At the ML-r²SCAN with HSE06 band edges level, O vacancy in BaTeO2(SO4) in P21 (in the growth that favours it most) (remark: further charges may be stable) shows a formation energy for EF in the middle of the band gap of 1.3 eV. At the ML-r²SCAN+rVV10 with HSE06 band edges level, R-3m Ge4As2Te7(0001) on P21/c Ba2Bi2O5(10-1) shows a valence band lineup (Ge4As2Te7 measured from Ba2Bi2O5) of 0.9 eV. According to ML-r²SCAN+rVV10 with HSE06 band edges, RuAl(110) on LaPO4(001) (monazite structure) has an electron barrier height of 3.2 eV. At the ML-r2SCAN level, a-Al2O3 covered by crystalline Ru3Rh, with 7 O/nm² at the interface (remark: a learned potential made the glass) shows a rigid work of separation of 1.3 J m⁻².